Fe(110) on YF3(010) (β-YF3 structure) was studied in ML-r2SCAN+rVV10 (remark: this method failed a lab check), where its work of separation equals 0.56 J m-2. Within ML-r2SCAN+rVV10, TiAl-terminated antiperovskite-structured Ti3AlN (001) covered by nickel (001) (remark: this method failed a lab check) is found to have a work of separation of 4.43 J m-2. Within ML-r2SCAN+rVV10, Au(001) on Ti-ended CaTiO3(010) (orthorhombic perovskite structure) (remark: this method failed a lab check) is found to have a work of separation of 0.89 J m-2. wurtzite-structured gallium nitride (10−10) covered by titanium nitride (001) was studied in ML-r2SCAN+rVV10 (remark: this method failed a lab check), where its work of separation equals 1.33 J m-2. spinel-structured magnesium aluminate (001) covered by gold (001) was studied in ML-r2SCAN+rVV10 (remark: this method failed a lab check), where its work of separation equals 0.72 J m-2. Within ML-r2SCAN+rVV10, Ga(010) on Ni2Si(210) (Co2Si structure) (remark: this method failed a lab check) is found to have a work of separation of 2.62 J m-2. scheelite-structured YLF (101) covered by cadmium (0001) was studied in ML-r2SCAN+rVV10 (remark: this method failed a lab check), where its work of separation equals 0.31 J m-2. Within ML-r2SCAN+rVV10, K(110) on SiO2(0001) (quartz structure) (remark: this method failed a lab check) is found to have a work of separation of 0.19 J m-2. Within ML-r2SCAN+rVV10, rock salt-structured zirconium carbide (110) covered by ruthenium (0001) (remark: this method failed a lab check) is found to have a work of separation of 4.83 J m-2. wurtzite-structured gallium nitride (10−10) covered by cobalt aluminide (110) was studied in ML-r2SCAN+rVV10 (remark: this method failed a lab check), where its work of separation equals 2.23 J m-2. Within ML-r2SCAN+rVV10, anti-rutile-structured dititanium nitride (110) covered by iridium (001) (remark: this method failed a lab check) is found to have a work of separation of 5.09 J m-2. spinel-structured zinc aluminate (001) covered by tin (100) was studied in ML-r2SCAN+rVV10 (remark: this method failed a lab check), where its work of separation equals 0.47 J m-2. Within ML-r2SCAN+rVV10, MnP-structured nickel monosilicide (111) covered by scandium (0001) (remark: this method failed a lab check) is found to have a work of separation of 3.99 J m-2. Pt-terminated delafossite-structured PtCoO2 (0001) covered by AgMg (110) was studied in ML-r2SCAN+rVV10 (remark: this method failed a lab check), where its work of separation equals 4.50 J m-2. Within ML-r2SCAN+rVV10, rhombohedral oxyfluoride-structured yttrium oxyfluoride (0001) covered by AgMg (110) (remark: this method failed a lab check) is found to have a work of separation of 0.46 J m-2. La(001) on ZnO(10−10) (wurtzite structure) was studied in ML-r2SCAN+rVV10 (remark: this method failed a lab check), where its work of separation equals 2.39 J m-2. Bi(0001) on PtCoO2(01−12) (delafossite structure) was studied in ML-r2SCAN+rVV10 (remark: this method failed a lab check), where its work of separation equals 0.93 J m-2. La(001) on Ta-ended TaN(10−12) (tungsten carbide structure) was studied in ML-r2SCAN+rVV10 (remark: this method failed a lab check), where its work of separation equals 2.91 J m-2. Bi(0001) on MoSi-ended Mo3Si(001) (A15 structure) was studied in ML-r2SCAN+rVV10 (remark: this method failed a lab check), where its work of separation equals 1.58 J m-2. antifluorite-structured sodium oxide (110) covered by lead (001) was studied in ML-r2SCAN+rVV10 (remark: this method failed a lab check), where its work of separation equals 0.70 J m-2. titanium dioxide (110) (rutile type) covered by cobalt aluminide (110) was studied in ML-r2SCAN+rVV10 (remark: this method failed a lab check), where its work of separation equals 1.44 J m-2. Within ML-r2SCAN+rVV10, rock salt-structured barium oxide (001) covered by iron (110) (remark: this method failed a lab check) is found to have a work of separation of 1.09 J m-2. Within ML-r2SCAN+rVV10, Sr-terminated orthorhombic perovskite-structured strontium hafnate (101) covered by rhodium (001) (remark: this method failed a lab check) is found to have a work of separation of 1.42 J m-2. Within ML-r2SCAN+rVV10, FeB-structured titanium monosilicide (001) covered by platinum (001) (remark: this method failed a lab check) is found to have a work of separation of 4.94 J m-2.